| Crystal | Space group | Case | Method | Remark | Result |
|---|---|---|---|---|---|
| Al45N55 glass (density 2.488 g/cm³) | - | - | ML-r²SCAN+rVV10 | a learned potential made the glass | ΔE_form -1.36 eV per atom |
| Cr3Zn3La2Ca6O22 | P21/c | calculated at 300 K | ML-r2SCAN meta-GGA | - | κ_L (isotopically pure) 1.45 W/m-K |
| MoW2NbS8 | Pmm2 | - | ML-r²SCAN+rVV10, from the Fermi surface | - | average unscreened plasma frequency 1.66 eV |
| film of monoclinic MgGeO3(11-1) on cubic PtP2(100) | - | - | ML-r²SCAN+rVV10 with HSE06 band edges | - | VBO (MgGeO3 − PtP2) -2.75 eV |
| H27Si51N14O8 glass (density 2.362 g/cm³) | - | - | ML-r²SCAN+rVV10 | a learned potential made the glass | modulus of elasticity 102 GPa |
| Zn6CoF12 | P-6m2 | - | ML-r²SCAN+U | - | rigidity modulus 32.2 GPa |
| YVSi2Rh10Pb21 | P3m1 | - | ML-r2SCAN meta-GGA | - | estimated energy gap 0.00 eV |
| β-AlGaO3/β-Al0.25In0.25Ga1.5O3 interface, pseudomorphic on β-Al0.75In0.5Ga0.75O3(001) | - | - | an ML model of a dielectric-dependent hybrid with spin–orbit coupling | this method failed a lab check | CBO (β-Al0.25In0.25Ga1.5O3 − β-AlGaO3) -0.81 eV |
| VP8Rh7S8 | R-3m | - | ML-r2SCAN meta-GGA | - | formation enthalpy -0.73 eV per atom |
| Au2Pt | I4/mcm | Au_i migration, path: the easiest | ML-r²SCAN on a learned potential's paths | - | activation barrier for hopping 0.35 eV |
| TlAl3O5 | Pnma | (100) surface | ML-r2SCAN meta-GGA | - | ionization potential 5.76 eV |
| Zn2Hg2MgS5 | I-4m2 | - | ML-r²SCAN+rVV10 | - | bulk modulus 69 GPa |